Estimated by a model fitted to DFT

With ML-predicted r2SCAN+rVV10, we obtain for Pd3Sn(111) [Pm-3m] on MoO2(10-1) [P21/c] a work of separation of 1.2 J/m².
Calculations on P-6m2 MoP(10-11) on P63/mmc MnTe(10-12) with ML-predicted r2SCAN+rVV10 (remark: this method failed a lab check: work of separation) yield a work of separation of 1.8 J/m².
Calculations on Au(110) [Fm-3m] on TiSi2(001) [Fddd] with ML-predicted r2SCAN+rVV10 yield a work of separation of 3 J/m².
With ML-predicted r2SCAN+rVV10, we obtain for TaO2(100) [P42/mnm] on Sr3P4(010) [Fdd2] (remark: this method failed a lab check: work of separation) a work of separation of 1.1 J/m².